FeAl$_{2}$Se$_{3}$S (space group No. 1), substitutional Si impurity at the Al site, under the most favorable growth conditions for the defect | ML-r2SCAN with HSE06 band edges (remark: further charges may be stable) | defect formation enthalpy with the Fermi energy at midgap 0.8 eV
LaY3S6 (space group P21/m), La on Y's site, in the growth that favours it most | ML-r2SCAN+rVV10 with HSE06 band edges (remark: further charges may be stable) | defect formation enthalpy with the Fermi energy at midgap 0.2 eV
Al$_{2}$GeS (space group No. 122), substitutional Br impurity at the S site, under the most favorable growth conditions for the defect | ML-r2SCAN with HSE06 band edges (remark: further charges may be stable) | defect formation enthalpy with the Fermi energy at midgap 0.8 eV
La$_{3}$IrO$_{6}$ (space group No. 148), vacant La site, under the most favorable growth conditions for the defect | ML-r2SCAN with HSE06 band edges (remark: further charges may be stable) | defect formation enthalpy with the Fermi energy at midgap -0.7 eV
DyThSiP$_{2}$O$_{8}$ (space group No. 205), substitutional F impurity at the O site | an ML model of the study of a defect (r2SCAN, against HSE06's band edges) (remark: further charges may be stable) | mid-gap defect formation energy in the most favourable chemical-potential limit 1.4 eV
Ag$_{2}$SnSe$_{2}$S (space group No. 36), substitutional Ge impurity at the S site, under the most favorable growth conditions for the defect | ML-r2SCAN+rVV10 with HSE06 band edges (remark: further charges may be stable) | defect formation enthalpy with the Fermi energy at midgap 1.3 eV
Zr$_{2}$N$_{2}$S (space group No. 71), substitutional Si impurity at the S site, under the most favorable growth conditions for the defect | ML-r2SCAN with HSE06 band edges (remark: further charges may be stable) | defect formation enthalpy with the Fermi energy at midgap 3.3 eV
AgCuZnSiTe$_{4}$ (space group No. 82), substitutional P impurity at the Te site, under the most favorable growth conditions for the defect | ML-r2SCAN+rVV10 with HSE06 band edges (remark: further charges may be stable) | defect formation enthalpy with the Fermi energy at midgap 0.8 eV
chalcopyrite BeGeAs$_{2}$, As on the Ge site, under the most favorable growth conditions for the defect | ML-r2SCAN with HSE06 band edges (remark: further charges may be stable) | defect formation enthalpy with the Fermi energy at midgap 0.8 eV
Ca$_{2}$SiO$_{4}$ (space group No. 14), substitutional P impurity at the Si site, under the most favorable growth conditions for the defect | ML-r2SCAN with HSE06 band edges (remark: further charges may be stable) | defect formation enthalpy with the Fermi energy at midgap -0.3 eV
Pb$_{2}$HfMnO$_{6}$ (space group No. 160), vacant Hf site, under the most favorable growth conditions for the defect | ML-r2SCAN with HSE06 band edges (remark: further charges may be stable) | defect formation enthalpy with the Fermi energy at midgap 0.6 eV
Si$_{3}$P$_{4}$ (space group No. 215), interstitial H atom, under the most favorable growth conditions for the defect | ML-r2SCAN with HSE06 band edges (remark: further charges may be stable) | defect formation enthalpy with the Fermi energy at midgap 1.1 eV
Gd$_{2}$MgO$_{4}$ (space group No. 62), substitutional Li impurity at the Mg site, under the most favorable growth conditions for the defect | ML-r2SCAN with HSE06 band edges (remark: further charges may be stable) | defect formation enthalpy with the Fermi energy at midgap -0.1 eV
CuScS$_{2}$ (space group No. 10), vacant Cu site, under the most favorable growth conditions for the defect | ML-r2SCAN+rVV10 with HSE06 band edges (remark: further charges may be stable) | defect formation enthalpy with the Fermi energy at midgap -0.1 eV
TiS$_{2}$ (space group No. 166), substitutional O impurity at the S site, under the most favorable growth conditions for the defect | ML-r2SCAN+rVV10 with HSE06 band edges (remark: further charges may be stable) | defect formation enthalpy with the Fermi energy at midgap 0.6 eV
Ag$_{2}$CdCS$_{4}$ (space group No. 31), S on the Cd site, under the most favorable growth conditions for the defect | ML-r2SCAN with HSE06 band edges (remark: further charges may be stable) | defect formation enthalpy with the Fermi energy at midgap 1.1 eV
Er$_{2}$AsP (space group No. 115), interstitial H atom | an ML model of the study of a defect (r2SCAN+rVV10, against HSE06's band edges) (remark: further charges may be stable) | mid-gap defect formation energy in the most favourable chemical-potential limit 1.0 eV
BaSrCaH$_{2}$S$_{2}$ (space group No. 107), Ca on the H site, under the most favorable growth conditions for the defect | ML-r2SCAN+rVV10 with HSE06 band edges (remark: further charges may be stable) | defect formation enthalpy with the Fermi energy at midgap 1.5 eV
Y$_{2}$Si$_{2}$O$_{7}$ (space group No. 12), substitutional Nd impurity at the Y site, under the most favorable growth conditions for the defect | ML-r2SCAN with HSE06 band edges (remark: further charges may be stable) | defect formation enthalpy with the Fermi energy at midgap 0.3 eV
FeZrSbO6 (space group P21), In on O's site, in the growth that favours it most | ML-r2SCAN with HSE06 band edges (remark: further charges may be stable) | defect formation enthalpy with the Fermi energy at midgap 3.6 eV
BP (space group No. 186), substitutional Pd impurity at the B site, under the most favorable growth conditions for the defect | ML-r2SCAN with HSE06 band edges (remark: further charges may be stable) | defect formation enthalpy with the Fermi energy at midgap 3.8 eV
InTe (space group No. 194), vacant Te site, under the most favorable growth conditions for the defect | ML-r2SCAN+rVV10 with HSE06 band edges (remark: further charges may be stable) | defect formation enthalpy with the Fermi energy at midgap 1.4 eV
Na$_{3}$Y$_{2}$AcS$_{6}$ (space group No. 12), substitutional Ca impurity at the Y site, under the most favorable growth conditions for the defect | ML-r2SCAN+rVV10 with HSE06 band edges (remark: further charges may be stable) | defect formation enthalpy with the Fermi energy at midgap 0.0 eV
KEuPSe$_{4}$ (space group No. 11), Se self-interstitial, under the most favorable growth conditions for the defect | ML-r2SCAN+rVV10 with HSE06 band edges (remark: further charges may be stable) | defect formation enthalpy with the Fermi energy at midgap 1.0 eV